Estimates, from a fitted model

# ML-estimated thermal conductivity [W/mK]; ML-estimated linear thermal expansion coefficient [10⁻⁶/K]; ML-estimated bulk modulus [GPa]; ML-estimated volume per atom [Å³ per atom]
LuZn₂Bi₂ | 2.40 12.6 51 27
ZnSiSb₂ | 12.8 6.6 59 27
Hg₀.₉₂Mg₀.₀₈Se | 0.77 5.6 53 28
MgSnP2 (I-42d) | 8.0 4.6 63 25
Cu₃NbO₃.₄₈Se₀.₅₂ | 1.22 11.5 89 13.6
NaV(PS₃)₂ | 1.86 18.1 23.1 22
VInPd₂ | 10.4 16.1 146 15.7
Gd0.97Sc0.03VO4 | 7.9 4.8 125 13.7
Ca2Ru3O8 | 4.77 8.8 140 12.0
CuAs₂Ba | 4.40 15.1 57 24
In₀.₇₆Ga₀.₂₄As | 8.8 5.8 61 27
Zn₀.₉Mg₀.₁Se | 5.3 7.9 63 23
Ca₁.₀₀₈Mg₀.₉₈₄Sc₀.₀₀₀₅Fe₀.₀₀₄₅Mn₀.₀₀₃C₂O₆ | 5.7 13.2 98 10.6
YPdSn | 15.6 13.9 98 22
Bi₂Br₃Cs₃I₆ | 0.201 35.2 12.3 44
Sr₂P₂TeO₉ | 1.66 13.3 67 13.9
Al₀.₅₅Gd₁.₄₅Si₂O₇ | 2.66 5.5 144 12.2
Li2ScYF8 | 4.31 11.7 77 11.6
Ta₃FeS₆ | 3.39 11.7 91 17.3
tribarium dinitride | 1.12 16.0 36.7 28
ScKY | 7.2 22.7 20.3 39
RbBiSO | 0.84 22.7 31.1 25
Zr1.12Ni0.392Ir0.588Sb0.9 | 5.5 8.3 144 19.9
Sr2SiTe2O2 | 1.45 15.5 46.2 24